Surrogate-model predictions

formula & symmetry & case & theory & result \\
\hline
monoclinic HfO2 & #14 & Fe_Hf–Ba_Hf pair & surrogate HSE & complex binding energy (energy released on pairing) for Ba_Hf′′ + Fe_Hf′ → (Ba_Hf–Fe_Hf)′′′ 0.07 eV \\
4H-SiC & - & Nb_C–Cl_C pair & ML-HSE & complex binding energy (energy released on pairing) for Cl_C••• + Nb_C• → (Cl_C–Nb_C)•••• -0.8 eV \\
diamond cubic Si & - & Mn_i–Ge_Si pair & surrogate HSE & complex binding energy (energy released on pairing) for E_F at the VBM -0.01 eV \\
wurtzite AlN & P63mc & C on Al's site next to Fe on Al's site & surrogate HSE & complex binding energy (energy released on pairing) for E_F at the VBM -0.09 eV \\